Estimates for ideal, clean interfaces

1. tetragonal AlGaAs2 (112) [zincblende (110)] with a cubic FeS2 (100) overlayer: estimated r2SCAN+rVV10 interface separation energy 0.86 J/m²
2. orthorhombic Ca2Ge (001) with a trigonal Nd2O2Se (0001) overlayer: estimated r2SCAN+rVV10 interface separation energy 0.85 J/m²
3. Cmcm ScGe2(010) on Pnma TiSi(001): estimated r2SCAN+rVV10 interface separation energy 2.43 J/m²
4. B2 ErMg (100) with a hexagonal Zn (0001) overlayer: estimated r2SCAN+rVV10 interface separation energy 2.33 J/m²
5. δ-NbN (100) with an orthorhombic MoP2 (010) overlayer: estimated r2SCAN+rVV10 interface separation energy 1.76 J/m²
6. hexagonal MnSb (10-10) with a B2 PrMg (100) overlayer: estimated r2SCAN+rVV10 interface separation energy 2.14 J/m²
7. cubic MgPd (110) with a hexagonal TiB2 (10-12) overlayer: estimated r2SCAN+rVV10 interface separation energy 2.64 J/m²
8. B2 VTc (100) with a δ-Ni2Si (001) overlayer: estimated r2SCAN+rVV10 interface separation energy 5 J/m²